Estimates from a network trained on simulations:

ML-HSE06 run on Cu20Ni7RhZn20 (Pmmm, no. 47) finished: estimated energy gap = 0.00 eV
ML-HSE06 run on Te4Y3 (C2/m, no. 12) finished: estimated energy gap = 0.00 eV
ML-HSE06 run on GeNa2O6U (C2, no. 5) finished: estimated energy gap = 4.10 eV
ML-GW (G₀W₀@r2SCAN) run on Ba2Na5S6Y (C2/m, no. 12) finished: estimated energy gap = 4.37 eV
ML-HSE06 run on As2HBrN2 (P21) finished: estimated energy gap = 3.49 eV
an ML model of an optimally tuned hybrid with spin-orbit coupling run on BiBr2F (Immm, no. 71) finished: estimated energy gap = 3.35 eV
ML-HSE06 run on Cu7MgO20Y8 (P1, no. 1) finished: estimated energy gap = 3.12 eV
ML-HSE06 run on S7Sb3TeV4 (Fmmm, no. 69) finished: estimated energy gap = 0.00 eV
ML-HSE06 run on Na2O4RbV (Imm2, no. 44) finished: estimated energy gap = 5.56 eV
ML-HSE06 run on Al2As2SeSr (P-1, no. 2) finished: estimated energy gap = 2.07 eV
ML-HSE06 run on S2Te6Ti5 (C2/m, no. 12) finished: estimated energy gap = 0.00 eV
ML-HSE06 run on TaH8C2N5O3 (P-1, no. 2) finished: estimated energy gap = 4.73 eV